Estimated by a model fitted to DFT

The 1NN complex of one Br atom in place of a host O atom with the V_O defect in monoclinic HfO2 was studied in ML-estimated HSE06 (remark: shallow levels aren't counted), where its transition level above valence band (-2/-3) equals 5.65 eV.
The Ca_Hf-Y_Hf complex in Hf0.5Zr0.5O2 in hafnia's polar orthorhombic form, with Hf and Zr in alternate (001) planes was studied in ML-estimated HSE06 (remark: shallow levels aren't counted), where its E(+1/0) − E_VBM equals 0.63 eV.
Within estimated r2SCAN, mobile interstitial Mg [0] in GaAs (F-43m) (zinc-blende) is found to have an activation energy for migration of 1.19 eV.
The C_Zr-Sc_Zr complex in baddeleyite (ZrO2) was studied in estimated HSE06 (remark: shallow levels aren't counted), where its E(0/-1) − E_VBM equals 1.06 eV.
Fe_C + V_C complex carrying total charge 0 in C (diamond-cubic) was studied in estimated r2SCAN, where its migration energy equals 7.18 eV.
Within estimated HSE06, a nearest-neighbor pair of Mo replacing a Ga atom and Al substituting for Ga in wurtzite GaN is found to have a binding energy (positive if they attract) (Fermi level at the conduction band's bottom) of 0.02 eV.
A single Co interstitial directly beside Bi substituting for Ge in Ge-I was studied in estimated HSE06, where its pair binding energy at total charge 0 equals -0.09 eV.
Within ML-estimated HSE06, Na on B's site next to interstitial Be in bulk hexagonal BN is found to have a binding energy for Na_B(-2) + Be_i(0) → Na_B–Be_i(-2) of 1.88 eV.
Substitutional Bi on the C site directly beside Na at an interstitial site in 4H-SiC was studied in ML-predicted HSE06, where its binding energy with pair and constituents neutral equals 1.56 eV.
P on Si's site next to interstitial Cr in α-quartz SiO2 was studied in ML-estimated HSE06, where its binding energy (positive if they attract) (P_Si(+1) + Cr_i(+2) → P_Si–Cr_i(+3)) equals -2.09 eV.
Mn migration by the interstitial mechanism in ZnSe (F-43m) (zinc-blende, charge 0) was studied in ML-predicted HSE06, where its energy barrier for diffusion (excluding formation) equals 0.44 eV.
Within ML-DFT-HSE06, an yttrium substitutional on tungsten adjacent to vanadium in an interstitial position in 2H-tungsten disulfide (remark: shallow levels aren't counted) is found to have a (0/-) CTL above the VBM of 1.4 eV.
Within surrogate HSE06, one Mg atom in place of a host W atom paired with Zr occupying one W site at nearest-neighbour distance in 2H-WSe2 (remark: shallow levels aren't counted) is found to have a 0/-1 level relative to the VBM of 0.15 eV.
S incorporated on the O sublattice next to a vanadium interstitial defect in beta-Ga2O3 (C2/m) was studied in ML-estimated DFT-HSE06, where its pair binding energy for (S_{O}–vanadium_{i})⁵⁺ formed from S_{O}²⁺ + vanadium_{i}³⁺ (> 0 is attractive) equals -1.04 eV.
One Ga atom in place of a host Sn atom and a single Sr atom replacing Sn on neighbouring sites in rutile SnO2 was studied in ML-HSE06, where its energy released by the reaction Ga_Sn(-1) + Sr_Sn(0) → Ga_Sn–Sr_Sn(-1) equals 0.94 eV.
Within ML-estimated HSE06, a complex of C on the Ga site and an extra, interstitial N atom in zinc-blende GaP (F-43m) is found to have a E_B (neutral) of 2.5 eV.
Sb on Cd's site next to interstitial Cl in zinc-blende CdTe was studied in ML-estimated HSE06, where its neutral binding energy equals 1.53 eV.
Within ML-HSE06, the H interstitial paired with substitutional S on the O site at nearest-neighbour distance in hafnon, HfSiO4 is found to have a reaction energy gain for S_O(0) + H_i(+1) → S_O–H_i(+1) of 0.47 eV.
Within ML-HSE06, cadmium substituting for aluminum paired with a lithium atom at an interstitial site in rhombohedral LaAlO3 is found to have a pair binding energy (Cd_Al(0) + Li_i(+1) → Cd_Al–Li_i(+1)) of 0.21 eV.
Within ML-estimated HSE06, C on In moving with a neighbouring V_In in the -2 charge state in bixbyite In2O3 is found to have a kinetic barrier to long-range diffusion of 2.55 eV.
Be replacing an In atom next to Sn substituting for Ga in crystalline InGaZnO4, with Ga and Zn ordered in rows was studied in ML-predicted HSE06 (remark: shallow levels aren't counted), where its +1/0 thermodynamic level (from VBM) equals 0.48 eV.
The +1 state of Mn(i) in Si2N2O (Cmc21) (orthorhombic) was studied in estimated r2SCAN, where its migration barrier equals 0.35 eV.
Within surrogate HSE06, Sr on the Zn site beside substitutional F on the O sublattice in wurtzite ZnO is found to have a binding energy (positive if they attract) (F_O(+1) + Sr_Zn(0) → F_O–Sr_Zn(+1)) of 0.28 eV.
Within ML-estimated HSE06, Cl on N's site next to P on Al's site in wurtzite AlN (remark: shallow levels aren't counted) is found to have a +2/0 ionization level above the VBM of 3.78 eV.